Surrogate-model predictions

estimated HSE06 predicts that a nearest-neighbor pair of an O_i interstitial and I at an O site in baddeleyite-type HfO2 (remark: shallow levels aren't counted) has a E(+1/-1) − E_VBM of 2.48 eV.
estimated HSE06 predicts that a Ga_Zr substitution paired with Zn substituting for Hf in Hf0.5Zr0.5O2 in hafnia's polar orthorhombic form, with Hf and Zr in alternate (001) planes (remark: shallow levels aren't counted) has a ε(+1/0) referenced to the valence band edge of 0.63 eV.
surrogate HSE06 gives a Na_i interstitial beside Zn at a Si site in quartz (SiO2) (space group P3221) (remark: shallow levels aren't counted) a thermodynamic charge transition level (0/-1) from the valence band of 1.74 eV.
estimated HSE06 gives Te occupying one C site with a single O interstitial as its nearest neighbour in 4H-SiC (space group P63mc) (remark: shallow levels aren't counted) a ε(+2/0) above the valence band maximum of 1.4 eV.
ML-predicted HSE06 gives the first-neighbour pair formed by the Ti-on-Zr substitution and substitutional Mo on the Zr site in monoclinic ZrO2 (space group P21/c) (remark: shallow levels aren't counted) a transition level for 0/-1 relative to the VBM of 3.71 eV.
surrogate HSE06 predicts that a P atom occupying a N site paired with a vacant Al site in wurtzite AlN (space group P63mc) (remark: shallow levels aren't counted) has a -2/-3 level, VBM-referenced of 3.6 eV.
surrogate HSE06 gives C substituting for La as a nearest neighbour of Be on the La sublattice in hexagonal La2O3 (space group P-3m1) (remark: shallow levels aren't counted) a transition level above valence band (-4/-6) of 4.55 eV.
surrogate HSE06 predicts that the As_O-C_N complex in sinoite (Si2N2O) (remark: shallow levels aren't counted) has a 0/-1 ionization level above the VBM of 3.02 eV.
ML-estimated HSE06 gives S replacing an O atom beside Mo in place of one Ga atom in β-Ga2O3 (remark: shallow levels aren't counted) a ε(+6/+5) referenced to the valence band edge of 0.48 eV.
ML-estimated HSE06 predicts that a nearest-neighbor pair of a Co_i interstitial and Pt replacing a Si atom in silicon (remark: shallow levels aren't counted) has an energy of the 0/-1 transition above the valence band top of 0.86 eV.
ML-HSE06 predicts that a Li atom occupying a Si site next to a Zr_Si substitution in β-Si3N4 (remark: shallow levels aren't counted) has a transition level above valence band (-1/-2) of 2.18 eV.
ML-estimated HSE06 predicts that substitutional Sn on the Si site next to S occupying one Ge site in SiGe, ordered as zinc blende (the real alloy is random) (remark: shallow levels aren't counted) has a transition level above valence band (+1/0) of 0.61 eV.